Estimated by a model fitted to DFT

## cubic boron nitride [F4̄3m, cubic], fluorine–vacancy defect pair (F_N–V_N)
ML-hybrid DFT (HSE06) results
remark: shallow levels aren't counted
transition level ε(+2/+3) measured from the VBM: 2.16 eV

## zircon-type ZrSiO₄, niobium–nitrogen defect pair (Nb_Si–Nᵢ)
ML-predicted hybrid DFT (HSE06) results
remark: shallow levels aren't counted
transition level ε(0/+1) measured from the VBM: 2.33 eV

## monoclinic gallia, fluorine–lithium defect pair (Fᵢ–Liᵢ)
estimated hybrid DFT (HSE06) results
remark: shallow levels aren't counted
transition level ε(+1/+2) measured from the VBM: 0.21 eV

## zinc-blende AlAs [F-43m], N on As's site next to Zr on Al's site
ML-hybrid DFT (HSE06) results
remark: shallow levels aren't counted
transition level ε(0/+1) measured from the VBM: 1.56 eV

## β-silicon nitride [P6₃/m, hexagonal], sulfur–vacancy defect pair (S_N–V_Si)
surrogate hybrid DFT (HSE06) results
remark: shallow levels aren't counted
transition level ε(−3/−2) measured from the VBM: 2.97 eV

## rutile stannic oxide [P4₂/mnm, tetragonal], germanium–phosphorus defect pair (Ge_Sn–P_O)
ML-predicted hybrid DFT (HSE06) results
remark: shallow levels aren't counted
transition level ε(+3/+5) measured from the VBM: 1.07 eV

## zincite (zinc(II) oxide), tin–chromium defect pair (Sn_Zn–Crᵢ)
ML-estimated hybrid DFT (HSE06) results
remark: shallow levels aren't counted
transition level ε(+1/+2) measured from the VBM: 2.14 eV

## sphalerite zinc(II) selenide, aluminum–rhenium defect pair (Al_Zn–Re_Zn)
estimated hybrid DFT (HSE06) results
remark: shallow levels aren't counted
transition level ε(0/+1) measured from the VBM: 2 eV